These calculated values have been blurred a little, so none is exact.

With approximate HSE06, the ΔE_seg (GaSb bulk → interface) for the Cd-on-Ga substitutional defect at the interface of InAs on (001)-oriented GaSb (1.33×10¹⁴ atoms/cm²) is -0.03 eV.
Going by approximate r2SCAN, the energy of segregation from the silicon interior to the interface for gallium occupying Ge or Si lattice sites at the interface of Si₀.₇₅Ge₀.₂₅ on (001)-oriented silicon (0.84×10¹⁴ atoms/cm²) (remark: the alloy is an ordered stand-in) should be -0.1 eV.
We report the approximate r2SCAN ΔE_seg (In₀.₅Ga₀.₅P bulk → interface) for B replacing Al, Ga or In at the interface of In₀.₅Al₀.₅P grown on (001) In₀.₅Ga₀.₅P (0.78×10¹⁴ atoms/cm²) as -0.04 eV.
With exchange and correlation described by approximate r2SCAN, the ΔE_seg (Si₀.₂₅Ge₀.₇₅ bulk → interface) for Sn_Ge or Sn_Si at the Ge/Si₀.₂₅Ge₀.₇₅(001) heterointerface (0.79×10¹⁴ atoms/cm²) (remark: the alloy is an ordered stand-in) is 0.04 eV.
